# ML estimates for materials that may not exist (not calculations)

[ML-RPBE] Nb3AsO2 in #194, (10-10)-oriented surface: adsorption energy of atomic nitrogen at the GGA-RPBE level = -1.08 eV
[ML-DFT (r2SCAN)] AgFeCl3 in R-3: optical dielectric constant calculated with r2SCAN = 3.93
[ML-r2SCAN+rVV10 with HSE06 band edges] P63/mmc K3As(0001) on Fd-3m Si(111), fit 2: valence band discontinuity ΔEv (positive if higher in the film) = 0.01 eV
[ML-DFT (r2SCAN)] Ti7Au3 in P63mc: G-modulus = 47.5 GPa
[ML-r2SCAN+rVV10] two-layer Ni2LuI2 (remark: this method failed a lab check): work of adhesion (Wad) = 0.294 J/m^2
[ML-DFT (r2SCAN)] Si7Ge7AuBr8 in #14: optical dielectric constant calculated with r2SCAN = 7.21
[ML-r2SCAN+rVV10] CuLiSiS3 in #136: enthalpy of formation = -0.84 eV/atom
[ML-r2SCAN+rVV10 with HSE06 band edges] GaLuBa2Se5 in #36, Lu_Se (remark: further charges may be stable): (0/−) acceptor level above the valence band = 2.01 eV
[ML-DFT (r2SCAN)] La8Ho4Ga9As3 in Cm: bulk modulus K = 62 GPa
[ML-r2SCAN+rVV10] CH5KO6P2 in P21/c: G-modulus = 13.2 GPa
[an ML model of the study of a defect (r2SCAN, against HSE06's band edges, with one trapped carrier's self-interaction removed)] HfO2 in P21/c, interstitial Mg (remark: further charges may be stable): formation energy of the defect with the Fermi level at mid-gap, under growth conditions that favour it = -0.04 eV
[ML-DFT (r2SCAN)] TlCuHgSe3 in Cm, (31-1) surface: γ_surf = 0.27 J/m^2
[ML-DFT-LDA] Sn3AgSr in #107: bulk modulus K = 57 GPa
[ML-r2SCAN+rVV10] Zr0.52Mg0.25Sr0.23O1.52 glass (remark: a learned potential made the glass): volumetric mass density = 4.72 g/cm3
[ML-hybrid DFT (HSE06)] Pd2AgKF10 in #47: predicted E_gap = 1.53 eV
[ML-DFT (r2SCAN)] SnGa3V12 in #47: G-modulus = 63 GPa
[ML-DFT (r2SCAN)] Mg2Co3Ga in R-3m, (0001) surface: vacuum work function = 3.65 eV
[ML-DFT (r2SCAN)] ZrCH4 in Pnma, neutral Zr vacancy, Zr-rich: formation enthalpy = 4.29 eV
[ML-DFT (r2SCAN)] amorphous SiO2/HfO2 with a mixed-oxide dipole layer (75% La, 25% Ca) (remark: a learned potential made the glass; this method failed a lab check; the HfO2 is largely crystalline): ΔVT = -0.736 V
[ML-DFT (r2SCAN)] Ni3CaB2 in #191, neutral V_B, B-rich conditions: formation enthalpy = 0.72 eV
[ML-DFT (r2SCAN)] CdSe(0001) covered by VSb2: areal energy density of the interface = 0.52 J/m^2
[ML-HSE06+SOC] Al0.75Ga0.25As0.6875Sb0.3125/In0.5Ga0.5As0.875Sb0.125 heterostructure, (001) orientation, at the in-plane lattice constant of ZnSe0.3125Te0.6875 (remark: this method failed a lab check): conduction band discontinuity ΔEc (positive if higher in the second layer) = -0.88 eV
[ML-DFT (r2SCAN)] crystalline HfW on top of HfO2, with 7 O/nm² at the interface (remark: a learned potential made the glass; this method failed a lab check): WF_eff = 3.75 eV
[ML-DFT (r2SCAN)] BeAg2GeTe4 in #121: enthalpy of formation = -0.15 eV/atom